Surrogate-model predictions

We ran ML-r2SCAN+rVV10 on Si (111) on NaErS$_{2}$ (0001) and found that its work of separation is 0.8 J/m².
When WN (10$\bar{1}$0) on Pb$_{2}$O$_{3}$ (10$\bar{2}$) is calculated with ML-r2SCAN+rVV10 (remark: this method failed a lab check: work of separation), the work of separation is 1 J/m².
We ran ML-r2SCAN+rVV10 on P63/mmc YSF(0001) on Fm-3m Na2Te(110) and found that its work of separation is 0.7 J/m².
When NbSi$_{2}$ (0001) on cubic CdS (110) is calculated with ML-r2SCAN+rVV10 (remark: this method failed a lab check: work of separation), the work of separation is 1.2 J/m².
When Ca (111) on RbTmO$_{2}$ (10$\bar{1}$1) is calculated with ML-r2SCAN+rVV10 (remark: this method failed a lab check: work of separation), the work of separation is 1 J/m².
We ran ML-r2SCAN+rVV10 on YB$_{6}$ (111) on SiO$_{2}$ (101) (P4$_{1}$2$_{1}$2) (remark: this method failed a lab check: work of separation) and found that its work of separation is 2.2 J/m².
When Mo (110) on Ta$_{3}$B$_{2}$ (111) is calculated with ML-r2SCAN+rVV10, the work of separation is 5.2 J/m².
When MoB (001) on TiSi$_{2}$ (111) (Fddd) is calculated with ML-r2SCAN+rVV10, the work of separation is 3.3 J/m².
We ran ML-r2SCAN+rVV10 on I4/mcm Zr2Ni(110) on R-3m LiRhO2(0001) (remark: this method failed a lab check: work of separation) and found that its work of separation is 1.7 J/m².
When Ni$_{3}$C (10$\bar{1}$4) on AgGaTe$_{2}$ (101) is calculated with ML-r2SCAN+rVV10 (remark: this method failed a lab check: work of separation), the work of separation is 2.4 J/m².
When Pnma IrGe(001) on P63/mmc NiSb(10-10) is calculated with ML-r2SCAN+rVV10, the work of separation is 1.7 J/m².
When V$_{3}$Sn (100) on rhombohedral InSe (0001) is calculated with ML-r2SCAN+rVV10 (remark: this method failed a lab check: work of separation), the work of separation is 1.5 J/m².